Learned estimates of DFT results for possibly hypothetical materials.

Within ML-HSE06 hybrid DFT, monoclinic BaAuF$_6$ (C2/m, no. 12) is found to have an estimated band gap E$_g$ of 2.51 eV. Within ML-HSE06 hybrid DFT, the (110) face of orthorhombic HgP$_5$ (Pmc2$_1$, no. 26) (from the bulk band edges) is found to have an IP of 5.53 eV. Within ML-r2SCAN+rVV10, the (001) face of monoclinic BaBiO$_3$ (P2$_1$/c, no. 14) is found to have a surface energy of 0.82 J/m². I-42d CuAlS2(110) on Pnma GeS(001) was studied in ML-r2SCAN+rVV10 with HSE06 band edges, where its valence band lineup (CuAlS$_2$ measured from GeS) equals -0.44 eV. The (01$\bar{1}$2) face of trigonal PaPo$_2$ (P$\bar{3}$m1, no. 164) (from the bulk band edges) was studied in ML-HSE06 hybrid DFT, where its IP equals 4.95 eV. Within ML-r2SCAN meta-GGA, Va$_{B}^{0}$ in orthorhombic K$_3$Y(BO$_3$)$_2$ (Pnnm, no. 58) (B-rich) is found to have a defect formation enthalpy ΔH$_f$ of 9.17 eV. monolayer MoSe2 on NiSi2(111) was studied in ML-r2SCAN+rVV10, where its unrelaxed interfacial cleavage energy equals 0.39 J/m². The (110) face of orthorhombic ScPTi (Imma, no. 74) was studied in ML-r2SCAN meta-GGA, where its workfunction equals 3.51 eV. Within ML-HSE06 + SOC, Al0.3125Ga0.6875Sb/GaP on GaSb(001) (remark: this method failed a lab check) is found to have a conduction band lineup (GaP measured from Al$_{0.3125}$Ga$_{0.6875}$Sb) of -0.84 eV. Se$_{In}$ in tetragonal PtIn$_2$Se$_4$ (I4/m, no. 87) was studied in ML-HSE06 hybrid DFT (remark: further charges may be stable), where its charge-state transition level (1-/0) referenced to the VBM equals 0.90 eV. The (0001) surface of Sr10(SbO4)6S (P-3) (from the bulk band edges) was studied in ML-HSE06 hybrid DFT, where its IP equals 5.24 eV. melt-quenched amorphous silicon tantalum oxynitride (Ta/(Si+Ta) = 0.33, N/(N+O) = 0.12) was studied in ML-r2SCAN meta-GGA (remark: a learned potential made the glass), where its formation energy per atom equals -2.64 eV per atom.